Crystal & Symmetry & Theory & Result \\
\hline
Rh-Ag-Zn compound Rh$_2$AgZn$_3$ & No. 123 & ML-r2SCAN meta-GGA & resistivity times mean free path along worst axis 20.1 ×10⁻¹⁶ Ω m² \\
Cu$_6$Sb$_2$AsAu$_3$ & No. 129 & ML-r2SCAN meta-GGA & reflectance (650 nm) 60.0 % \\
MoI$_3$ (molybdenum iodide) & No. 163 & ML-HSE06 hybrid DFT & electronic polarisability 21.7 Å³ per formula unit \\
W-Al compound W$_3$Al$_4$ & No. 139 & ML-r2SCAN meta-GGA & net magnetic moment 0.000 μB per atom \\
Ba-Mg-Cu compound BaMg$_4$Cu$_2$ & No. 148 & ML-r2SCAN meta-GGA & sunlight absorbed by an opaque piece 27.3 % \\
CoPd$_2$SeO$_3$ & No. 61 & ML-r2SCAN meta-GGA & density 7.14 g/cm³ \\
Sc-Ni-Pt compound Sc$_5$Ni$_4$Pt & No. 20 & ML-r2SCAN meta-GGA & spin polarisation at Fermi level 2 % \\
TaCrGa6Au3 & Cm & ML-r2SCAN meta-GGA & interband ε2 (2 eV) 28.9 \\